Estimates from a network trained on simulations for materials that may not exist (not calculations):

| crystal | space group | case | functional | remark | result |
|---|---|---|---|---|---|
| Sc4GaTe3 | P2/c | - | ML-r2SCAN+rVV10 | - | ω<sub>p</sub> 2.73 eV |
| Ca<sub>2</sub>SnO<sub>4</sub> | No. 139 | (100) slab | ML-r2SCAN+U | - | ionization energy 5.25 eV |
| bilayer of Ta<sub>2</sub>MnSe<sub>6</sub> | - | - | ML-r2SCAN+rVV10 | this method failed a lab check | work of adhesion 0.337 J m⁻² |
| Fm-3m CoSi2(110) on Fddd RuAl2(111) | - | - | ML-r2SCAN+rVV10 | this method failed a lab check | interfacial work of separation 2.92 J m⁻² |
| Ti<sub>3</sub>Ir contact on InAlAs<sub>2</sub>(110) | - | - | ML-r²SCAN | - | γ<sub>int</sub> 0.27 J m⁻² |
| In(AsO<sub>3</sub>)(OH)F | No. 12 | - | ML-HSE06+D3 | - | predicted bandgap 4.73 eV |
| Ga<sub>2</sub>Sn<sub>2</sub>H<sub>2</sub>BrCl | No. 6 | - | ML-HSE06+D3 | - | E<sub>f</sub> -0.30 eV per atom |
| interface between Sr(111) and AlF<sub>3</sub>(01−12) | - | - | ML-r2SCAN+rVV10 with HSE06 band edges | - | E<sub>c</sub> − E<sub>F</sub> at the interface 1.99 eV |
| LiSi2 | P63/mmc | - | ML-r²SCAN | - | predicted bandgap 0.00 eV |
| RbZn18AsO17F8 | Pnma | - | ML-r²SCAN | - | static k value 10.8 |
| Sr<sub>4</sub>TiGa<sub>4</sub>Si<sub>3</sub> | No. 99 | - | ML-PBEsol + SOC | - | room-temperature resistivity 60 micro-ohm cm |
| Hf10Ta5C12 | P31m | (2-1-12) surface | ML-r²SCAN | - | E<sub>surf</sub> 2.22 J m⁻² |
| Pb in Pt at 750 K | - | - | ML-r²SCAN | - | Gibbs energy of GB segregation -0.55 eV |
| RbAgMg<sub>2</sub>F<sub>6</sub> | No. 123 | - | ML-r²SCAN | - | predicted bandgap 3.82 eV |
| Sc<sub>2</sub>MoO<sub>6</sub> | No. 15 | - | ML-r2SCAN0 | without LO-TO splitting | maximum zone-center phonon frequency (no LO-TO splitting) 915 cm⁻¹ |
| amorphous W55Ni33Sb12 | - | - | ML-r²SCAN | a learned potential made the glass; the modulus is about 15% above a fully relaxed glass's | Young's modulus 154 GPa |
| LiMgCuGa | P-31m | - | ML-GGA-PBEsol | - | rigidity modulus 42.0 GPa |
| CdS<sub>1−x</sub>Se<sub>x</sub> (x = 0.5)/Hg<sub>x</sub>Zn<sub>1−x</sub>Se (x = 0.5) heterojunction grown on InP(001) | - | - | ML-HSE06 + SOC | this method failed a lab check | band offset VBM(CdS<sub>0.5</sub>Se<sub>0.5</sub>) − VBM(Hg<sub>0.5</sub>Zn<sub>0.5</sub>Se) -0.45 eV |
| In<sub>x</sub>Ga<sub>1−x</sub>P (x = 0.625)/In<sub>x</sub>Al<sub>1−x</sub>As (x = 0.6875) heterojunction grown on GaAs(001) | - | - | ML-HSE06 + SOC | this method failed a lab check | band offset VBM(In<sub>0.625</sub>Ga<sub>0.375</sub>P) − VBM(In<sub>0.6875</sub>Al<sub>0.3125</sub>As) -0.50 eV |
| cubic CeO<sub>2</sub>(110) deposited on stannite Ag<sub>2</sub>ZnSnS<sub>4</sub>(110) | - | - | ML-r2SCAN+rVV10 with HSE06 band edges | - | band offset VBM(CeO<sub>2</sub>) − VBM(Ag<sub>2</sub>ZnSnS<sub>4</sub>) -1.82 eV |
| CoPd<sub>3</sub> | No. 6 | (11-1) slab | ML-RPBE | - | RPBE adsorption energy of CO -1.39 eV |
| Rb2La2PaSe6 | C2/m | (31-1) surface, from the bulk band edges | ML-r²SCAN | - | ionization energy 3.57 eV |
| Y<sub>2</sub>MoRu<sub>3</sub> | No. 166 | (0001) slab | ML-r²SCAN | - | E<sub>surf</sub> 1.94 J m⁻² |
| KScO<sub>2</sub> | No. 15 | - | ML-r²SCAN | - | clamped-ion permittivity ε<sub>∞</sub> computed with the r2SCAN functional 3.31 |